Surrogate-model predictions for real and hypothetical materials

1. Sn6Bi3SbS14 (space group P21/c): ML-r2SCAN+rVV10 CBM effective mass 0.46 m0
2. Cs2LaYSe4 (space group P2/m, No. 10): ML-r2SCAN+rVV10 CBM effective mass 0.55 m0
3. Na12Mg8GeTe12 (space group Im-3, No. 204): ML-r2SCAN, without spin-orbit coupling, over all directions CBM effective mass 0.31 m0
4. Mn3(VO4)(OH)4 (space group P21/c): ML-r2SCAN+U CBM effective mass 8.9 m0
5. Mg2MnSe3 (space group Imm2, No. 44): ML-r2SCAN+rVV10 CBM effective mass 0.50 m0
6. Lu4SnGeO8 (space group C2/c): ML-r2SCAN+rVV10 CBM effective mass 0.91 m0
7. Zn2Al2O5 (space group P6_3/mmc, No. 194): ML-r²SCAN CBM effective mass 0.36 m0
8. Ac2LaV6As6O30 (space group P2_1/m, No. 11): ML-r2SCAN+U CBM effective mass 14.4 m0